Machine-learning estimates, not calculations

Q: What does surrogate r²SCAN+rVV10 give for the cubic Mo<sub>3</sub>Al<sub>2</sub>C (100)/tetragonal Ag<sub>2</sub>BaGeS<sub>4</sub> (001) interface (remark: this method failed a lab check: work of separation)?
A: The separation work is 2.23 J/m2.

Q: What does surrogate r²SCAN+rVV10 give for the hexagonal Hf (10-11)/cubic GaP (110) interface (remark: this method failed a lab check: work of separation)?
A: The separation work is 2.88 J/m2.

Q: What does surrogate r²SCAN+rVV10 give for the Al<sub>3</sub>Sc (111)–Mo<sub>5</sub>Si<sub>3</sub> (101) interface (remark: this method has passed no lab check, and failed one on pairs that react)?
A: The ideal work of separation (W<sub>sep</sub>) is 3.36 J/m2.

Task: estimate the surrogate r²SCAN+rVV10 result for the Pt (001)–La<sub>2</sub>SiO<sub>5</sub> (−101) interface (remark: this method failed a lab check: a work of adhesion's change between two substrates).
Answer: ideal work of separation (W<sub>sep</sub>) 1.18 J/m2

Task: estimate the surrogate r²SCAN+rVV10 result for the cubic Ni (100)/tetragonal CaHBr (001) interface (remark: this method failed a lab check: work of separation).
Answer: separation work 0.43 J/m2

Task: estimate the surrogate r²SCAN+rVV10 result for the tetragonal HfO<sub>2</sub> (101)/rhombohedral RbHoO<sub>2</sub> (0001) interface.
Answer: separation work 0.34 J/m2

Task: estimate the surrogate r²SCAN+rVV10 result for the tetragonal CoPt (101)/tetragonal FeF<sub>2</sub> (001) interface (remark: this method failed a lab check: work of separation).
Answer: separation work 1.04 J/m2

Q: What does surrogate r²SCAN+rVV10 give for the orthorhombic CsO (010)/cubic CdS (111)A interface?
A: The separation work is 0.68 J/m2.

Task: estimate the surrogate r²SCAN+rVV10 result for the cubic MgO (100)/cubic Rb<sub>2</sub>Se (111) interface.
Answer: separation work 0.24 J/m2

Task: estimate the surrogate r²SCAN+rVV10 result for the hexagonal NbGe<sub>2</sub> (10-10)/cubic Rb<sub>2</sub>SnCl<sub>6</sub> (100) interface (remark: this method failed a lab check: work of separation).
Answer: separation work 0.45 J/m2

Task: estimate the surrogate r²SCAN+rVV10 result for the orthorhombic CaNb<sub>2</sub>O<sub>4</sub> (010)/orthorhombic LaInO<sub>3</sub> (110) interface.
Answer: separation work 2.05 J/m2

Task: estimate the surrogate r²SCAN+rVV10 result for P-43m Cu3VS4(110) on R3c BiFeO3(11-20).
Answer: separation work 1.06 J/m2

Q: What does surrogate r²SCAN+rVV10 give for the cubic Rh (110)/orthorhombic Hf<sub>3</sub>AlN (001) interface?
A: The separation work is 5.18 J/m2.

Task: estimate the surrogate r²SCAN+rVV10 result for the monoclinic Te<sub>2</sub>O<sub>5</sub> (100)/cubic CdTe (111)A interface.
Answer: separation work 1 J/m2

Task: estimate the surrogate r²SCAN+rVV10 result for P4/mmm TiAl(101) on Fm-3m SrTe(100) (remark: this method failed a lab check: work of separation).
Answer: separation work 1.09 J/m2

Task: estimate the surrogate r²SCAN+rVV10 result for Pa-3 PdAs2(100) on C2/c Li3TaO4(001) (remark: this method failed a lab check: work of separation).
Answer: separation work 0.66 J/m2

Task: estimate the surrogate r²SCAN+rVV10 result for the hexagonal Zr (10-10)/orthorhombic Cu<sub>2</sub>CdSiSe<sub>4</sub> (110) interface (remark: this method failed a lab check: work of separation).
Answer: separation work 2.01 J/m2

Task: estimate the surrogate r²SCAN+rVV10 result for P63/mmc Zr(10-10) on Pm-3m TbHg(110).
Answer: separation work 2.81 J/m2

Q: What does surrogate r²SCAN+rVV10 give for I4/mmm TiAl3(101) on P63/mmc Zn(10-10)?
A: The separation work is 2.66 J/m2.

Q: What does surrogate r²SCAN+rVV10 give for the cubic Co<sub>2</sub>MnSi (110)/monoclinic Ga<sub>2</sub>O<sub>3</sub> (100) interface (remark: this method failed a lab check: work of separation)?
A: The separation work is 0.93 J/m2.

Q: What does surrogate r²SCAN+rVV10 give for P4/mmm PdHg(101) on F-43m AlSb(110) (remark: this method failed a lab check: work of separation)?
A: The separation work is 1.23 J/m2.

Task: estimate the surrogate r²SCAN+rVV10 result for the tetragonal CoGa<sub>3</sub> (111)/hexagonal Ti<sub>2</sub>AlN (0001) interface.
Answer: separation work 4.03 J/m2

Q: What does surrogate r²SCAN+rVV10 give for the monoclinic HfSe<sub>3</sub> (10-1)/cubic ZrO<sub>2</sub> (110) interface?
A: The separation work is 0.85 J/m2.

Q: What does surrogate r²SCAN+rVV10 give for Fm-3m Co2MnGa(111) on C2/m BiSe2(10-1) (remark: this method failed a lab check: work of separation)?
A: The separation work is 2.51 J/m2.

Q: What does surrogate r²SCAN+rVV10 give for Fd-3m LaPt2(111) on Pnma LaGaO3(110) (remark: this method failed a lab check: work of separation)?
A: The separation work is 2.49 J/m2.

Q: What does surrogate r²SCAN+rVV10 give for the Ce (001)–CaF<sub>2</sub> (110) interface (remark: this method failed a lab check: a work of adhesion's change between two substrates)?
A: The ideal work of separation (W<sub>sep</sub>) is 0.81 J/m2.

Q: What does surrogate r²SCAN+rVV10 give for the hexagonal NiAs (10-10)/cubic Ta<sub>3</sub>Al<sub>2</sub>C (100) interface?
A: The separation work is 2.85 J/m2.

Q: What does surrogate r²SCAN+rVV10 give for the cubic Au (100)/cubic AlP (110) interface (remark: this method failed a lab check: work of separation)?
A: The separation work is 1.59 J/m2.

Q: What does surrogate r²SCAN+rVV10 give for the cubic V<sub>3</sub>Ge (110)/orthorhombic LaLuO<sub>3</sub> (100) interface (remark: this method failed a lab check: work of separation)?
A: The separation work is 2.23 J/m2.

Q: What does surrogate r²SCAN+rVV10 give for Im-3m Fe(110) on Pm-3m NbIr3(111)?
A: The separation work is 5.3 J/m2.

Q: What does surrogate r²SCAN+rVV10 give for the monoclinic NdS<sub>2</sub> (100)/rhombohedral Ba<sub>2</sub>NF (10-14) interface?
A: The separation work is 1.11 J/m2.

Task: estimate the surrogate r²SCAN+rVV10 result for the Cu (111)–MgAl<sub>2</sub>O<sub>4</sub> (001) interface (remark: this method failed a lab check: a work of adhesion's change between two substrates).
Answer: ideal work of separation (W<sub>sep</sub>) 0.75 J/m2